Calculated results with some random noise added

* wurtzite GaN (P63mc), Mn on Ga's site next to P on N's site: approximate HSE06 transition level above valence band (+2/+1) 0.76 eV
* Si, nearest-neighbor C<sub>i</sub>–In<sub>Si</sub> pair: approximate HSE06 transition level above valence band (0/-1) 0.59 eV
* 3C-SiC (F-43m), vacancy of C next to a vacancy of Si: approximate HSE06 transition level above valence band (0/-1) 2.34 eV
* AlN, nearest-neighbor H<sub>i</sub>–Mg<sub>Al</sub> pair: approximate HSE06 binding energy (positive if they attract) (Fermi level at the valence band's top) 0.42 eV
* A-type La<sub>2</sub>O<sub>3</sub>, nearest-neighbor Si<sub>La</sub>–Hf<sub>La</sub> pair: approximate HSE06 binding energy (positive if they attract) (Hf_La(+1) + Si_La(+1) → Hf_La–Si_La(+2)) 0.3 eV
* monoclinic HfO<sub>2</sub>, nearest-neighbor Cu<sub>i</sub>–Ca<sub>Hf</sub> pair: approximate HSE06 binding energy (positive if they attract) (Fermi level at mid-gap) 0.73 eV
* zinc-blende GaAs (F-43m), Mg on Ga's site next to Te on As's site: approximate HSE06 binding energy (positive if they attract) (Fermi level at the valence band's top) 0.52 eV
* Ge (Fd-3m), Sn migration by the interstitial mechanism, diamond-cubic, charge 0: approximate r2SCAN (remark: The lowest form's or the saddle's largest moves, in the smaller cell and then in HSE06, add up to over 0.8 Å, so HSE06's value is less sure) migration barrier (in all three dimensions) 1.08 eV
* α-Al<sub>2</sub>O<sub>3</sub> (R-3c, rhombohedral), nearest-neighbor Hf<sub>Al</sub>–C<sub>O</sub> pair: approximate HSE06 transition level above valence band (0/-1) 4.7 eV
* alpha-quartz SiO2 (P3221), F on O's site next to P on Si's site: approximate HSE06 binding energy (positive if they attract) (Fermi level at the conduction band's bottom) 0.18 eV
* diamond-cubic C (Fd-3m, cubic), migration of the lithium interstitial, +1 charge state: approximate r2SCAN migration barrier (in all three dimensions) 2.34 eV
* monoclinic ZrO<sub>2</sub> (P2<sub>1</sub>/c, monoclinic), nearest-neighbor Y<sub>Zr</sub>–La<sub>Zr</sub> pair: approximate HSE06 binding energy (positive if they attract) (Fermi level at the conduction band's bottom) -0.01 eV